Estimates for ideal, clean interfaces

| crystal | method | remark | work of separation [J/m²] |
|---|---|---|---|
| scandium diboride (0001) deposited on RbDyO2 (10-14) | ML-predicted r2SCAN+rVV10 | this method failed a lab check: work of separation | 1.7 |
| Pd3B (001) deposited on V6Si5 (011) | ML-predicted r2SCAN+rVV10 | - | 3.43 |
| Cmcm YSi(111) on P-3m1 Ni2In3(10-10) | ML-predicted r2SCAN+rVV10 | - | 2.39 |
| diplatinum silicide (100) deposited on KPrO2 (0001) | ML-predicted r2SCAN+rVV10 | this method failed a lab check: work of separation | 0.64 |
| bismuth selenide (0001) deposited on barium hexafluorotitanate (11-20) | ML-predicted r2SCAN+rVV10 | - | 0.18 |
| TiAlN2 (110) [rock salt (100)] deposited on strontium telluride (100) | ML-predicted r2SCAN+rVV10 | this method failed a lab check: work of separation | 0.48 |
| Pd3B (110) deposited on sodium hydride (100) | ML-predicted r2SCAN+rVV10 | this method failed a lab check: work of separation | 1.35 |
| P63/mmc CuS(0001) on Fm-3m CoSi2(111) | ML-predicted r2SCAN+rVV10 | - | 2 |
| Li(110) on MgCO3(10−14) (calcite structure) | ML-predicted r2SCAN+rVV10 | this method failed a lab check: a work of adhesion's change between two substrates | 0.74 |
| Zr3Al3C5 (0001) deposited on platinum digermanide (110) | ML-predicted r2SCAN+rVV10 | - | 1.97 |
| CuPd (110) deposited on alumina (11−20) (corundum structure) | ML-predicted r2SCAN+rVV10 | this method failed a lab check: a work of adhesion's change between two substrates | 1.35 |
| Cu3Au (111) deposited on hafnium silicate (101) (zircon type) | ML-predicted r2SCAN+rVV10 | this method failed a lab check: a work of adhesion's change between two substrates | 1.06 |
| tetrairon nitride (100) deposited on yttrium scandate (100) | ML-predicted r2SCAN+rVV10 | this method failed a lab check: work of separation | 2.15 |
| barium calcium tungstate (110) deposited on tetragonal germanium dioxide (110) | ML-predicted r2SCAN+rVV10 | - | 1.53 |
| tantalum hemicarbide (01-11) deposited on magnesium telluride (10-10) | ML-predicted r2SCAN+rVV10 | this method failed a lab check: work of separation | 1.16 |
| yttrium oxyfluoride (0001) deposited on aluminum arsenate (0001) | ML-predicted r2SCAN+rVV10 | - | 0.91 |
| tin (100) deposited on Ti-terminated Ti2SC (0001) (211 MAX type) | ML-predicted r2SCAN+rVV10 | this method has passed no lab check, and failed one on pairs that react | 3.47 |
| BiAlO3 (11-20) deposited on gallium(III) selenide (010) | ML-predicted r2SCAN+rVV10 | - | 1.13 |
| palladium (001) deposited on silicon nitride (10−10) (α-silicon nitride structure) | ML-predicted r2SCAN+rVV10 | this method failed its lab check | 2.64 |
| Ba3SnO (110) deposited on Nb3B4 (001) | ML-predicted r2SCAN+rVV10 | - | 1.42 |
| potassium bromide (100) deposited on tetragonal zirconia (100) | ML-predicted r2SCAN+rVV10 | - | 0.46 |
| tantalum (100) deposited on strontium hydride (001) | ML-predicted r2SCAN+rVV10 | this method failed a lab check: work of separation | 1.62 |
| SrHg (110) deposited on dimolybdenum nitride (100) | ML-predicted r2SCAN+rVV10 | - | 1.85 |
| P42/mnm IrO2(101) on Pm-3m TbZn(100) | ML-predicted r2SCAN+rVV10 | - | 5.61 |
| CoGa (110) deposited on yttrium tetraboride (110) | ML-predicted r2SCAN+rVV10 | - | 3.29 |
| dihafnium sulfide (0001) deposited on SrGa4 (101) | ML-predicted r2SCAN+rVV10 | - | 2.95 |
| zinc antimonate (100) deposited on ruthenium monosilicide (100) | ML-predicted r2SCAN+rVV10 | - | 2.75 |
| iron disulfide (100) deposited on InGaP2 (100) [zincblende (110)] | ML-predicted r2SCAN+rVV10 | - | 1.05 |
| Zr5Te4 (100) deposited on iron platinum (100) | ML-predicted r2SCAN+rVV10 | - | 2.82 |
| aluminum (111) deposited on platinum silicide (210) (MnP type) | ML-predicted r2SCAN+rVV10 | this method has passed no lab check, and failed one on pairs that react | 2.33 |
| Mo3Te4 (10-11) deposited on tantalum carbide (100) | ML-predicted r2SCAN+rVV10 | - | 1 |
| tantalum pentoxide (111) deposited on cadmium fluoride (111) | ML-predicted r2SCAN+rVV10 | - | 1.28 |